ML-r²SCAN gives the Al$_{3}$Tc/a-Al$_{2}$O$_{3}$ interface, interfacial oxygen 2 nm⁻² (remark: a learned potential made the glass) an unrelaxed W$_{sep}$ of 2.09 J/m^2.